Surrogate-model predictions

We ran ML-estimated r2SCAN+rVV10 on the Pd7Se2(10-1) (P2_1/c)/Cr(100) (Im-3m) interface and found that its work of separation is 3.4 J m⁻². We ran ML-estimated r2SCAN+rVV10 on the TaIr3(110) (Pm-3m)/La2Hf2O7(110) (Fd-3m) interface (remark: this method failed a lab check: work of separation) and found that its work of separation is 1.9 J m⁻². When the Nb4O5(100) (P4_2/nmc)/ZrN(100) (Fm-3m) interface is calculated with ML-estimated r2SCAN+rVV10, the work of separation is 3.2 J m⁻². When the PdAs2(110) (Pa-3)/Ni3Sn4(001) (C2/m) interface is calculated with ML-estimated r2SCAN+rVV10, the work of separation is 1.7 J m⁻². When the NiSi2(110) (Fm-3m)/Ta2AlC(0001) (P6_3/mmc) interface is calculated with ML-estimated r2SCAN+rVV10, the work of separation is 4.3 J m⁻². We ran ML-estimated r2SCAN+rVV10 on Pbcn V2C(110) on Pm-3m YbHg(110) and found that its work of separation is 2.7 J m⁻². We ran ML-estimated r2SCAN+rVV10 on La(111) on HfSi2(101) (C49 structure) (remark: this method has passed no lab check, and failed one on pairs that react) and found that its work of separation is 2.7 J m⁻². We ran ML-estimated r2SCAN+rVV10 on the Sc2Te3(001) (Fddd)/GaAs(110) (F-43m) interface and found that its work of separation is 1 J m⁻². We ran ML-estimated r2SCAN+rVV10 on the Sr3Ti2O7(001) (I4/mmm)/NaRhO2(10-14) (R-3m) interface and found that its work of separation is 1 J m⁻². We ran ML-estimated r2SCAN+rVV10 on the ZrO2(001) (P4_2/nmc)/CdAs2O6(10-11) (P-31m) interface and found that its work of separation is 1 J m⁻². We ran ML-estimated r2SCAN+rVV10 on the ThNi2(0001) (P6/mmm)/InP(111)A (F-43m) interface (remark: this method failed a lab check: work of separation) and found that its work of separation is 3.4 J m⁻². We ran ML-estimated r2SCAN+rVV10 on the LaOF(100) (P4/nmm)/Sb2Se3(100) (Pnma) interface and found that its work of separation is 0.4 J m⁻². We ran ML-estimated r2SCAN+rVV10 on the Ta2AlC(0001) (P6_3/mmc)/Mo2C(010) (Pbcn) interface and found that its work of separation is 5.4 J m⁻². When the Ge2Sb2Te5(0001) (P-3m1)/SrF2(111) (Fm-3m) interface is calculated with ML-estimated r2SCAN+rVV10, the work of separation is 0.3 J m⁻². When the CuRhO2(01-12) (R-3m)/ZnAl2O4(110) (Fd-3m) interface is calculated with ML-estimated r2SCAN+rVV10, the work of separation is 1.4 J m⁻². When the Ti8C5(01-12) (R-3m)/NbN(10-10) (P-6m2) interface is calculated with ML-estimated r2SCAN+rVV10, the work of separation is 2.6 J m⁻². We ran ML-estimated r2SCAN+rVV10 on the MgH2(100) (P4_2/mnm)/SiC(110) (F-43m) interface and found that its work of separation is 3.5 J m⁻². We ran ML-estimated r2SCAN+rVV10 on the CoSi(100) (P2_13)/Nb3Sn(110) (Pm-3n) interface and found that its work of separation is 4.6 J m⁻². We ran ML-estimated r2SCAN+rVV10 on the CaO2H2(0001) (P-3m1)/La2O2Te(101) (I4/mmm) interface and found that its work of separation is 0.7 J m⁻². When the Hf2Te(100) (C2/m)/ScB12(110) (Fm-3m) interface is calculated with ML-estimated r2SCAN+rVV10, the work of separation is 2.9 J m⁻². When I4/mcm Zr2Si(001) on I4/mmm Mn2Au(001) is calculated with ML-estimated r2SCAN+rVV10, the work of separation is 3.4 J m⁻². When the TiAl(101) (P4/mmm)/KLaTe2(10-14) (R-3m) interface is calculated with ML-estimated r2SCAN+rVV10 (remark: this method failed a lab check: work of separation), the work of separation is 1.1 J m⁻². We ran ML-estimated r2SCAN+rVV10 on the NaYS2(0001) (R-3m)/Tb2O2Te(101) (I4/mmm) interface and found that its work of separation is 1.2 J m⁻². When the Nb3Se4(10-10) (P6_3/m)/GaAs(110) (F-43m) interface is calculated with ML-estimated r2SCAN+rVV10 (remark: this method failed a lab check: work of separation), the work of separation is 1 J m⁻². We ran ML-estimated r2SCAN+rVV10 on the HgIn(01-12) (R-3m)/GeSe(100) (Pnma) interface (remark: this method failed a lab check: work of separation) and found that its work of separation is 0.6 J m⁻². We ran ML-estimated r2SCAN+rVV10 on the Cr5B3(112) (I4/mcm)/ZrS2(0001) (P-3m1) interface (remark: this method failed a lab check: work of separation) and found that its work of separation is 2.4 J m⁻². We ran ML-estimated r2SCAN+rVV10 on the Sr2NBr(0001) (R-3m)/PbTiO3(100) (P4mm) interface and found that its work of separation is 0.3 J m⁻². When the CuAu3(110) (Pm-3m)/Ta5B6(010) (Cmmm) interface is calculated with ML-estimated r2SCAN+rVV10, the work of separation is 3.4 J m⁻². When the Ir(110) (Fm-3m)/Co(111) (Fm-3m) interface is calculated with ML-estimated r2SCAN+rVV10, the work of separation is 5 J m⁻². When the Sr(111)/BaSO4(100) (baryte structure) interface is calculated with ML-estimated r2SCAN+rVV10 (remark: this method failed a lab check: a work of adhesion's change between two substrates), the work of separation is 1 J m⁻². When the TiIr3(100) (Pm-3m)/LuMg(110) (Pm-3m) interface is calculated with ML-estimated r2SCAN+rVV10, the work of separation is 4.7 J m⁻². We ran ML-estimated r2SCAN+rVV10 on the CoPt(101) (P4/mmm)/KNdTe2(10-14) (R-3m) interface (remark: this method failed a lab check: work of separation) and found that its work of separation is 1.4 J m⁻².